A fitted model's guesses for known or invented materials (not simulated directly).

LaNi4Ge4Au4 in I4/mmm; ML-r2SCAN meta-GGA; heat of formation: -0.31 eV per atom
ThTiO4 in I4_1/a; ML-DFT (PBEsol); heat of formation: -3.52 eV per atom
V4GeBi17Se12 in Pm; ML-HSE06 hybrid DFT; heat of formation: -0.36 eV per atom
Zr8C7Sb2 in P-3m1; ML-r2SCAN meta-GGA; heat of formation: -0.93 eV per atom
Fe3Sb2O7Br in R3m; ML-r²SCAN+U; heat of formation: -1.47 eV per atom
C13H10ClN3O3 in P-1; ML-r²SCAN+rVV10; heat of formation: -0.14 eV per atom
In3C in P-3; ML-r2SCAN meta-GGA; heat of formation: 0.03 eV per atom
Ca6Sr5Al2Ge11O36 in P1; ML-r2SCAN meta-GGA; heat of formation: -2.60 eV per atom